Rough figures, taken from calculations and perturbed at random.

When P on Si's site next to P on Si's site in Si2N2O (Cmc21) is treated with approximate DFT-HSE06, the metastable Ec − ε(-1/-2) is 1.31 eV.
Question: For the 2D heterostructure WTeS/MoSi2N4, what is the conduction band offset of WTeS with respect to MoSi2N4 in approximate r2SCAN+rVV10 with HSE06 band edges? Answer: about -0.79 eV.
When a Li–Y defect pair (Li_Al–Y_Al) in wurtzite AlN is treated with approximate DFT-HSE06, the E_bind (positive = bound) for neutral pair from neutral constituents is about 0.36 eV.
For the conduction band offset of In2Se3-tet with respect to Mo0.5W0.5Te2 of the 2D heterostructure In2Se3-tet/W0.5Mo0.5Te2, approximate r2SCAN+rVV10 with HSE06 band edges yields about 0.0 eV.
Checked the approximate DFT-HSE06 Em along [0 1 0] for S migration by the vacancy mechanism in InGaAs2 (P-4m2, ordered zinc-blende, on As's site, paired with a vacancy of As, charge +2) (remark: The search reached its limit of time before it had tried every likely hop, so a lower path is likelier than usual; The guest and the vacancy have formal charges of one sign, so they may repel, and be kept together only by the definition) and got about 2.58 eV.
Note that the approximate DFT-r2SCAN unrelaxed Wad for crystalline Ni3Cd on amorphous HfO2 with 2 O/nm² between them (remark: a learned potential made the glass) is 2.23 J m⁻².
Checked the approximate DFT-r2SCAN ε(+2/0) − Ev for a S–S defect pair (S_As–S_As) in zinc-blende GaAs (F-43m) (remark: the host may rearrange around S_As–S_As(0)) and got 0.6 eV.
Within approximate r2SCAN+rVV10, the work of separation (WoS) for NdCd(100) (Pm-3m) on a NiO(100) (Fm-3m) substrate (remark: this method failed a lab check: work of separation) comes to 2.44 J m⁻².
The approximate DFT-HSE06 data give the E_bind (positive = bound) for neutral pair from neutral constituents for a Sn–vacancy defect pair (Sn_Ga–V_N) in α-GaN as 1.40 eV.
The table lists the approximate r2SCAN with HSE06 band edges EF − Ev at the interface for Pt in contact with InGaAs2(001) (remark: this method failed a lab check: a barrier's change between two contacts on one III–V crystal; this method failed a lab check: a barrier's change between two nitrides or other such compounds on Si or Ge) as 0.7 eV.
The work per unit area to rigidly separate the interface that approximate r2SCAN+rVV10 assigns to 1L WSSe (Se side down) supported on TaC(100) is 0.26 J m⁻².
